Output of a DFT surrogate for known or invented materials (not calculations)

HfC (space group Fm-3m) was studied in ML-DFT-PBEsol, where its electron-phonon resistivity at 300 K equals 12.7 uOhm cm.
Within ML-DFT-r2SCAN, AuRhSr₂ (space group Amm2) is found to have an electron-phonon resistivity at 300 K of 31.4 uOhm cm.
Within ML-DFT-r2SCAN, NiPtS₂ (space group Amm2) is found to have an electron-phonon resistivity at 300 K of 33.6 uOhm cm.
ZnCoBPt7 (space group P63/mmc) was studied in ML-DFT-PBEsol, where its electron-phonon resistivity at 300 K equals 31.0 uOhm cm.
BaIr (space group P6₃/mmc) was studied in ML-PBEsol+SOC, where its electron-phonon resistivity at 300 K equals 30.3 uOhm cm.
Sn₂La₆N (space group C2) was studied in ML-DFT-r2SCAN, where its electron-phonon resistivity at 300 K equals 259 uOhm cm.
Within ML-DFT-r2SCAN, USiGa2 (space group Fm-3m) is found to have an electron-phonon resistivity at 300 K of 31.2 uOhm cm.
Ca2ZrNb2GaO5 (space group Pbam) was studied in ML-DFT-PBEsol, where its electron-phonon resistivity at 300 K equals 41.5 uOhm cm.
Within ML-DFT-r2SCAN, Ca2Ir3CuSn4 (space group P-4m2) is found to have an electron-phonon resistivity at 300 K of 44.8 uOhm cm.
Within ML-DFT-r2SCAN, Ca2N (space group R-3m) is found to have an electron-phonon resistivity at 300 K of 9.4 uOhm cm.
Fe₂LuO₂ (space group I4/mmm) was studied in ML-DFT-PBEsol, where its electron-phonon resistivity at 300 K equals 35.1 uOhm cm.
Sc4GeS2 (space group I4/mmm) was studied in ML-DFT-PBEsol, where its electron-phonon resistivity at 300 K equals 51 uOhm cm.